The following values are all machine-learning estimates of the named functional's results, rather than calculations or measurements. Some random noise has been added.

Estimated r2SCAN puts the interfacial segregation energy (energy at the preferred interface site, taking the semiconductor interior as zero) for a substitutional Al atom at the junction of IrSi and SiGe(110) (remark: an idealized interface) at -1.2 eV.
Property: dopant segregation energy; system: a single Cl interstitial at the ScGe/SiGe(110) interface (remark: an idealized interface); estimated r2SCAN value: -1.28 eV.
The estimated r2SCAN segregation energy (dopant energy at the best interface site minus that inside the semiconductor) for a substitutional Te atom at the interface of RhGe (MnP type) on SiGe(110) (remark: an idealized interface) is about -2.7 eV.
The estimated r2SCAN prediction for the dopant segregation energy of W at an interstitial site at the interface between amorphous ScTaO4 and Si(001) (remark: an idealized interface; a learned potential made the glass) is about -0.1 eV.
For one Al atom in an interstitial position at an interface site in the HfOs/Si(110) stack (remark: an idealized interface), the segregation energy (dopant energy at the best interface site minus that inside the semiconductor) at the estimated r2SCAN level of theory is about -2.2 eV.
For one S atom in an interstitial position where Hf5Ge3 meets Si(111) (remark: an idealized interface), the interface segregation energy (lowest-energy interface site minus semiconductor bulk site) at the estimated r2SCAN level of theory is -2.75 eV.
Our estimated r2SCAN estimate of the best-site segregation energy (interface minus semiconductor interior) for the Sb_Si substitutional defect at the interface of CaSi (CrB type) on Si(110) (remark: an idealized interface) is -1.2 eV.
Within the estimated r2SCAN approximation, the interfacial dopant segregation energy for Te on the Ge sublattice at the plane of contact between Pb (fcc) and Ge(001) (remark: an idealized interface) takes the value -3.1 eV.
Checked the estimated r2SCAN interfacial segregation energy for a single S interstitial at the junction of Y5Ge3 and Ge(111) (remark: an idealized interface) and got about -5.5 eV.
The estimated r2SCAN result for the bulk-to-interface transfer energy (dopant energy at the best interface site minus that in the semiconductor) of one Fe atom in an interstitial position at the junction of Nb3Ge and Si(111) (remark: an idealized interface) is -2.7 eV.
With exchange and correlation described by estimated r2SCAN, the segregation energy per dopant atom for the Li_i defect located at the Si(001)/V2C boundary (remark: an idealized interface) is -0.9 eV.
Estimated r2SCAN | a single W interstitial at the Si(111) face beneath a layer of IrGe (remark: an idealized interface) | segregation energy per dopant atom | about -2.3 eV
